| Compound | Space group | Method | Estimated band gap [eV] |
|---|---|---|---|
| SrAl4Se7 | Pmn21 | ML-HSE06 | 3.55 |